Q: What does ML-r2SCAN give for YSi3N5 in P212121 (at 300 K)?
A: The lattice thermal conductivity without isotope scattering is 4.4 W/(m K).

Task: estimate the ML-r2SCAN+rVV10 result for CdZnCl4 in I41/a (temperature: 300).
Answer: isotropic average of the lattice thermal conductivity tensor at room temperature without isotopic disorder (phonon Boltzmann equation, r2SCAN meta-GGA) 0.75 W/(m K)

Q: What does ML-r2SCAN+U give for PbNiUO₆ in P1 (at 300 K)?
A: The lattice thermal conductivity without isotope scattering is 5.2 W/(m K).

Task: estimate the ML-r2SCAN+rVV10 result for ZnGa₂SnAs₄ in I4̄2m.
Answer: isotropic average of the lattice thermal conductivity tensor at room temperature without isotopic disorder (phonon Boltzmann equation, r2SCAN meta-GGA) 23.6 W/(m K)

Task: estimate the ML-r2SCAN result for Na2Ba2Al10O17(OH)2 in C2 (at 300 K).
Answer: lattice thermal conductivity without isotope scattering 2.29 W/(m K)

Q: What does ML-r2SCAN+rVV10 give for BaSrSnS4 in P21/m (at 300 K)?
A: The lattice thermal conductivity without isotope scattering is 0.63 W/(m K).

Task: estimate the ML-r2SCAN+rVV10 result for Li₃Mg₄Ga₄AgTe₃O₉ in P1.
Answer: isotropic average of the lattice thermal conductivity tensor at room temperature without isotopic disorder (phonon Boltzmann equation, r2SCAN meta-GGA) 4.0 W/(m K)

Q: What does ML-r2SCAN give for Na₆Li₂Ho₂Zr₃O₁₉ in P1̄?
A: The isotropic average of the lattice thermal conductivity tensor at room temperature without isotopic disorder (phonon Boltzmann equation, r2SCAN meta-GGA) is 2.18 W/(m K).

Q: What does ML-r2SCAN give for KLi₂Mo₃AsW₃O₂₂ in I4̄2m?
A: The isotropic average of the lattice thermal conductivity tensor at room temperature without isotopic disorder (phonon Boltzmann equation, r2SCAN meta-GGA) is 1.34 W/(m K).

Task: estimate the ML-r2SCAN result for NaAgXeO₂ in I4₁/amd.
Answer: isotropic average of the lattice thermal conductivity tensor at room temperature without isotopic disorder (phonon Boltzmann equation, r2SCAN meta-GGA) 2.37 W/(m K)

Task: estimate the ML-r2SCAN result for Sr₂(PO₄)Cl in Pbcm (at 300 K).
Answer: lattice thermal conductivity without isotope scattering 2.03 W/(m K)

Q: What does ML-r2SCAN+rVV10 give for SrGa₂O₄ (strontium gallate) in P2₁/c?
A: The isotropic average of the lattice thermal conductivity tensor at room temperature without isotopic disorder (phonon Boltzmann equation, r2SCAN meta-GGA) is 1.75 W/(m K).